Surrogate-model predictions

We ran ML-r2SCAN+rVV10 on Fdd2 TiP2S6(100) on I-4 Cu2ZnSnS4(100) and found that its work of separation is 0.6 J/m².
We ran ML-r2SCAN+rVV10 on the I-43d Y2C3(100)/Fm-3m NiO(100) interface (remark: this method failed a lab check: work of separation) and found that its work of separation is 1.3 J/m².